Estimated by a model fitted to DFT

At the estimated HSE level, Mo on the Hf site neighboring a Li interstitial in monoclinic hafnium oxide (space group P2_1/c, No. 14) shows an Eb for Mo_Hf[0] + Li_i[+1] -> (Mo_Hf–Li_i)[+1] (isolated defects minus complex) of 0.13 eV.